# Approximate values from a learned model for possibly hypothetical materials (not calculations)

We ran ML-r²SCAN on Pr2(PO4)Cl in Ama2, No. 40 (remark: without LO-TO splitting) and found that its highest optical phonon frequency at Γ is 1017 1/cm. We ran ML-r²SCAN on Eu2Mg2Ti6Si6C in R-3, No. 148 (remark: without LO-TO splitting) and found that its highest optical phonon frequency at Γ is 591 1/cm. When YAl3(BO3)4 in Cmcm, No. 63 is calculated with ML-r²SCAN (remark: without LO-TO splitting), the highest optical phonon frequency at Γ is 1401 1/cm. When Sr3B2N4 in Pnnm, No. 58 is calculated with ML-r²SCAN (remark: without LO-TO splitting), the highest optical phonon frequency at Γ is 1744 1/cm. We ran ML-r²SCAN on KBa2LaF8 in I-4m2, No. 119 (remark: without LO-TO splitting) and found that its highest optical phonon frequency at Γ is 364 1/cm. We ran ML-r²SCAN on Mg4Cd2Se3O3 in P-43n (remark: without LO-TO splitting) and found that its highest optical phonon frequency at Γ is 531 1/cm. We ran ML-r²SCAN on Sr2TiZr2O8 in P4bm, No. 100 (remark: without LO-TO splitting) and found that its highest optical phonon frequency at Γ is 830 1/cm. We ran ML-r²SCAN on CdSb2O6 in P312 (remark: without LO-TO splitting) and found that its highest optical phonon frequency at Γ is 705 1/cm. We ran ML-r2SCAN+rVV10 on K6CdAs2Se in R-3m, No. 166 (remark: without LO-TO splitting) and found that its highest optical phonon frequency at Γ is 235 1/cm. When AlGa2Cu4GeSe4 in Cmc2_1, No. 36 is calculated with ML-r²SCAN (remark: without LO-TO splitting), the highest optical phonon frequency at Γ is 352 1/cm. We ran ML-r²SCAN on TlOs(SO4)2 in C2/m, No. 12 (remark: without LO-TO splitting) and found that its highest optical phonon frequency at Γ is 1261 1/cm. We ran ML-r²SCAN on CaAuBi in P6_3mc, No. 186 (remark: without LO-TO splitting) and found that its highest optical phonon frequency at Γ is 176 1/cm.